# Approximate values from a learned model for real and hypothetical materials (not calculations)

At the ML-r²SCAN with HSE06 band edges level, a La-for-Sr substitution (LaSr) in Sr3W2O9 (C2/c, no. 15) (remark: further charges may be stable) shows a transition level above valence band (+1/0) of 3.8 eV.

According to ML-hybrid DFT (HSE06), Hf on B's site in BSb (F-43m) (remark: further charges may be stable) has a transition level above valence band (+1/0) of 1.0 eV.

At the ML-DD-RSH-CAM level, a vacant F site (VF) in InHf3F15 (R-3c, no. 167) (remark: further charges may be stable) shows a transition level above valence band (+1/0) of 9.0 eV.

At the ML-r²SCAN with HSE06 band edges level, a vanadium-for-Sr substitution in strontium orthosilicate (P21/c, no. 14) (remark: further charges may be stable) shows a transition level above valence band (+1/0) of 3.3 eV.

At the ML-hybrid DFT (HSE06) level, interstitial H (H_i) in BiRhSe (P213, no. 198) (remark: further charges may be stable) shows a transition level above valence band (+1/0) of 0.7 eV.

According to ML-r²SCAN with HSE06 band edges, interstitial H in CuMgVO4 (Cmcm) (remark: further charges may be stable) has a transition level above valence band (+1/0) of 1.2 eV.

According to ML-hybrid DFT (HSE06), N on Te's site in WAs2Te2 (P3m1) (remark: further charges may be stable) has a transition level above valence band (+1/0) of 0.2 eV.

At the ML-DD-RSH-CAM level, a Mg-for-Cu substitution (MgCu) in Cu2(AsO4)Cl (P21/m, no. 11) (remark: further charges may be stable) shows a transition level above valence band (+1/0) of 2.9 eV.